1. amorphous Mo78Ca19Lu3 oxide: ML-r2SCAN+rVV10 (remark: a learned potential made the glass) energy of formation from the elements -2.50 eV per atom
2. non-crystalline Te0.9Ti0.08Sb0.02: ML-r2SCAN+rVV10 (remark: a learned potential made the glass) energy of formation from the elements 0.01 eV per atom
3. non-crystalline silicon aluminum oxynitride (Al/(Si+Al) = 0.39, N/(N+O) = 0.07): ML-r2SCAN+rVV10 (remark: a learned potential made the glass) energy of formation from the elements -2.86 eV per atom
4. non-crystalline Nb0.84In0.16O2.34: ML-r2SCAN+rVV10 (remark: a learned potential made the glass) energy of formation from the elements -2.73 eV per atom
5. non-crystalline tungsten barium oxynitride (Ba/(W+Ba) = 0.25, N/(N+O) = 0.75): ML-r2SCAN+rVV10 (remark: a learned potential made the glass) energy of formation from the elements -1.24 eV per atom
6. non-crystalline Te0.62Ag0.2Ga0.14Se0.04: ML-r2SCAN+rVV10 (remark: a learned potential made the glass) energy of formation from the elements -0.07 eV per atom
7. amorphous Ta74Si26 oxide: ML-r2SCAN+rVV10 (remark: a learned potential made the glass) energy of formation from the elements -3.00 eV per atom
8. non-crystalline Ti0.3N0.26Ni0.23Mg0.21: ML-r²SCAN (remark: a learned potential made the glass) energy of formation from the elements -0.79 eV per atom
9. non-crystalline silicon strontium oxynitride (Sr/(Si+Sr) = 0.24, N/(N+O) = 0.36): ML-r2SCAN+rVV10 (remark: a learned potential made the glass) energy of formation from the elements -2.35 eV per atom
10. non-crystalline La0.57Ta0.43O1.93: ML-r2SCAN+rVV10 (remark: a learned potential made the glass) energy of formation from the elements -3.51 eV per atom
11. non-crystalline Si0.67P0.21Sr0.12O1.98: ML-r2SCAN+rVV10 (remark: a learned potential made the glass) energy of formation from the elements -2.88 eV per atom
12. non-crystalline silicon-carbon-hydrogen (49 at.% Si, 34 at.% C and 17 at.% H, density 2.502 g/cm³): ML-r2SCAN+rVV10 (remark: a learned potential made the glass) energy of formation from the elements 0.14 eV per atom